Estimated by a model fitted to DFT

V2MoO8 (010) on Rb2CaH4 (001)
functional: ML-predicted r2SCAN+rVV10
work of separation: 0.5 J/m²

SmRh (110) on ZnSe (110)
functional: ML-predicted r2SCAN+rVV10
remark: this method failed a lab check: work of separation
work of separation: 1.6 J/m²

Cu3Ge (100) on Cs2GeF6 (111)
functional: ML-predicted r2SCAN+rVV10
remark: this method failed a lab check: work of separation
work of separation: 0.2 J/m²

Ir3Si (101) on Ni (100)
functional: ML-predicted r2SCAN+rVV10
work of separation: 4.6 J/m²

TmIn3 (100) on CaF2 (111)
functional: ML-predicted r2SCAN+rVV10
remark: this method failed a lab check: work of separation
work of separation: 0.7 J/m²

Ce (111) on a MgF2 (101) substrate
functional: ML-predicted r2SCAN+rVV10
remark: this method failed a lab check: a work of adhesion's change between two substrates
work of separation: 0.8 J/m²

Bi2Ir2O7 (111) on Sr3SnO (100)
functional: ML-predicted r2SCAN+rVV10
work of separation: 2.9 J/m²

Rh (111) on BeO2H2 (101)
functional: ML-predicted r2SCAN+rVV10
remark: this method failed a lab check: work of separation
work of separation: 0.6 J/m²

I4/mcm Co2B(110) on R-3m RbNdO2(0001)
functional: ML-predicted r2SCAN+rVV10
remark: this method failed a lab check: work of separation
work of separation: 0.6 J/m²

Ti (0001) on Ag (110)
functional: ML-predicted r2SCAN+rVV10
work of separation: 2.9 J/m²

Cd (0001) on a LaAlO3 (10−10) substrate
functional: ML-predicted r2SCAN+rVV10
remark: this method failed a lab check: a work of adhesion's change between two substrates
work of separation: 0.5 J/m²

P6/mmm YSi2(10-10) on I-42m Cu2CdSnTe4(001)
functional: ML-predicted r2SCAN+rVV10
remark: this method failed a lab check: work of separation
work of separation: 0.9 J/m²